compound & symmetry & method & remark & result \\
\hline
crystalline Lu3Mg/amorphous ZrO2 interface & - & ML-DFT (r2SCAN) & a learned potential made the glass; this method failed a lab check & effective work function 3.5 eV \\
BrO2 & Pm & ML-r2SCAN and r2SCAN+rVV10 & - & static relative permittivity 11 \\
AuRb2H2 & I4/mmm & ML-r2SCAN+rVV10, from the Fermi surface & - & average plasma frequency 2.2 eV \\
WZnYNaO6 & P21 & ML-DFT (r2SCAN) & - & valence-band hole effective mass 4 m_0 \\
P-1 HfZrO4(001) [baddeleyite (001)] on Pnnm PtO2(010) & - & ML-r2SCAN+rVV10 with HSE06 band edges & - & valence-band offset (HfZrO4 minus PtO2) -1.1 eV \\
amorphous Si65Fe29Ba6 oxynitride with 44% N & - & ML-r2SCAN+rVV10 & a learned potential made the glass & density (d) 3.5 g/cm3 \\
Zn6PdTi & P4/mmm & ML-DFT (r2SCAN) & - & estimated electronic band gap 0.0 eV \\
Sr3Cu9As2Pd2Au4 & I4/mcm & ML-DFT (r2SCAN) & - & resistivity ρ at 300 K 24 μΩ cm \\